orthorhombic In2RhGd in Cmcm, no. 63 was studied in ML-DFT-r2SCAN, where its density of states at the Fermi energy equals 0.503 per eV per atom.
Within ML-DFT-r2SCAN, cubic Pt2Ag10Al11Mn4 in I-43m, no. 217 is found to have a density of states at the Fermi energy of 0.267 per eV per atom.
monoclinic Y4Ru2Rh in C2/m, no. 12 was studied in ML-DFT-r2SCAN, where its density of states at the Fermi energy equals 0.504 per eV per atom.
tetragonal Lu5Ba3 in P4mm, no. 99 was studied in ML-DFT-r2SCAN, where its density of states at the Fermi energy equals 0.76 per eV per atom.
monoclinic Au3Pt2InHfBa2 in Cm, no. 8 was studied in ML-DFT-r2SCAN, where its density of states at the Fermi energy equals 0.503 per eV per atom.
Within ML-DFT-r2SCAN, monoclinic PdLa8Si2 in C2/m, no. 12 is found to have a density of states at the Fermi energy of 0.92 per eV per atom.
rhombohedral Pt3Ni3Te8 in R-3m, no. 166 was studied in ML-DFT-r2SCAN, where its density of states at the Fermi energy equals 0.500 per eV per atom.
orthorhombic Pt2Bi in Cmcm, no. 63 was studied in ML-DFT-r2SCAN, where its density of states at the Fermi energy equals 0.593 per eV per atom.
Within ML-DFT-r2SCAN, orthorhombic Co5YAs3 in Pnma, no. 62 is found to have a density of states at the Fermi energy of 0.370 per eV per atom.
triclinic V7Ag2Te12 in P-1, no. 2 was studied in ML-DFT-r2SCAN, where its density of states at the Fermi energy equals 0.306 per eV per atom.
Within ML-DFT-r2SCAN, ScZr5Ga3 in P63/mcm is found to have a density of states at the Fermi energy of 0.78 per eV per atom.
Hg2Mo2Au in P2/m was studied in ML-r²SCAN+rVV10, where its density of states at the Fermi energy equals 0.440 per eV per atom.
Within ML-r²SCAN+rVV10, monoclinic ordered Sn3AsSe1.5S0.5 in C2/m, no. 12 is found to have a density of states at the Fermi energy of 0.363 per eV per atom.
orthorhombic Cu4V3 in Cmmm, no. 65 was studied in ML-DFT-r2SCAN, where its density of states at the Fermi energy equals 0.610 per eV per atom.
Within ML-DFT-r2SCAN, VNi5Ge in Pm is found to have a density of states at the Fermi energy of 0.674 per eV per atom.
Within ML-r²SCAN+rVV10, Nd2ZrPm in C2/m is found to have a density of states at the Fermi energy of 1.19 per eV per atom.